Machine-learning estimates for known or invented materials

With ML-r2SCAN meta-GGA, we obtain for YPd14In (P4/mmm) a plasma frequency of 3.8 eV.

With ML-r2SCAN meta-GGA, we obtain for Sr8PdRh3O16 (I-4, no. 82) a plasma frequency of 1.1 eV.

Calculations on MgNi4Sb2 (P4/mmm) with ML-r2SCAN, from the Fermi surface yield a ⟨ω_p⟩ of 4.6 eV.

Calculations on Fe2Co3Ni3Te8 (P-3m1, no. 164) with ML-r2SCAN meta-GGA yield a plasma frequency of 2.1 eV.

Calculations on Y6Al2Sn (Immm) with ML-r2SCAN meta-GGA yield a plasma frequency of 1.4 eV.

With ML-r2SCAN meta-GGA, we obtain for ScPd2Zn2 (C2/m, no. 12) a plasma frequency of 4.9 eV.

With ML-r2SCAN meta-GGA, we obtain for Ca4Mg6Fe3Pt (C2/m, no. 12) a plasma frequency of 2.6 eV.

With ML-r2SCAN meta-GGA, we obtain for Ba7Sr3Ca5Mg2Sn4 (C2/m) a plasma frequency of 1.1 eV.

Calculations on Sr4Zn4In2Cu3Ir4Pd3 (Pm, no. 6) with ML-r2SCAN meta-GGA yield a plasma frequency of 3.2 eV.

Calculations on Sr4La4MgZnAg6 (I4mm) with ML-r2SCAN meta-GGA yield a plasma frequency of 3.0 eV.

With ML-r2SCAN meta-GGA, we obtain for Zr3Nb12Sn3Pt (Pbca, no. 61) a plasma frequency of 2.4 eV.

Calculations on HfMg5Al3Fe6Pt6 (I-42m, no. 121) with ML-r2SCAN meta-GGA yield a plasma frequency of 2.8 eV.